InCoP10Pd3 [No. 160] by ML-r2SCAN -> predicted band gap Eg 0.00 eV
Sr5Ga3Bi3 [C2/c] by ML-r2SCAN+rVV10 -> predicted band gap Eg 0.00 eV
C22H16NaN2O8S8 [No. 2] by ML-r2SCAN+rVV10 -> predicted band gap Eg 0.00 eV
Tl2HfO3 [P-3] by ML-r2SCAN+rVV10 -> predicted band gap Eg 1.82 eV
AlGaMn [No. 38] by ML-r2SCAN -> predicted band gap Eg 0.00 eV
Ba2GeAs2 [No. 14] by ML-r2SCAN -> predicted band gap Eg 0.67 eV
MnVB2 [No. 62] by ML-r2SCAN -> predicted band gap Eg 0.00 eV
Sr2VS4 [Pnma] by ML-r2SCAN -> predicted band gap Eg 0.16 eV